Estimated by a model fitted to DFT

Task: estimate the ML-estimated r2SCAN+rVV10 result for MgO (100) on BiSe2 (100).
Answer: work of interfacial separation 0.42 J/m2

Q: What does ML-estimated r2SCAN+rVV10 give for NbTe2 (10-1) on BaSnF6 (01-12) (remark: this method failed a lab check: work of separation)?
A: The work of interfacial separation is 0.25 J/m2.

Q: What does ML-estimated r2SCAN+rVV10 give for ThRh3 (111) on Rb2HgO2 (001) (remark: this method failed a lab check: work of separation)?
A: The work of interfacial separation is 0.75 J/m2.

Task: estimate the ML-estimated r2SCAN+rVV10 result for P2/c GdTaO4(010) on C2/c GdNbO4(010).
Answer: work of interfacial separation 2.02 J/m2

Q: What does ML-estimated r2SCAN+rVV10 give for a Zr (0001)/rock salt-structured ZrC (110) stack (remark: this method has passed no lab check, and failed one on pairs that react)?
A: The work of separation (WoS) is 4.54 J/m2.

Task: estimate the ML-estimated r2SCAN+rVV10 result for Ti2Se (110) on Cu (100).
Answer: work of interfacial separation 2.79 J/m2

Q: What does ML-estimated r2SCAN+rVV10 give for Sb(0001) on Co-ended CoSi(111) (FeSi structure) (remark: this method has passed no lab check, and failed one on pairs that react)?
A: The work of separation (WoS) is 1.02 J/m2.

Task: estimate the ML-estimated r2SCAN+rVV10 result for Mo3Si (100) on SrCl2 (110) (remark: this method failed a lab check: work of separation).
Answer: work of interfacial separation 0.88 J/m2

Task: estimate the ML-estimated r2SCAN+rVV10 result for Os (10-10) on Mo3Te4 (10-11).
Answer: work of interfacial separation 2 J/m2

Task: estimate the ML-estimated r2SCAN+rVV10 result for Im-3m W(110) on I-42d ZnSiAs2(110) (remark: this method failed a lab check: work of separation).
Answer: work of interfacial separation 2.97 J/m2

Task: estimate the ML-estimated r2SCAN+rVV10 result for CaZnF4 (112) on hexagonal CdS (11-20).
Answer: work of interfacial separation 0.7 J/m2

Q: What does ML-estimated r2SCAN+rVV10 give for Pd (111) on BaGeO3 (001) (remark: this method failed a lab check: work of separation)?
A: The work of interfacial separation is 0.95 J/m2.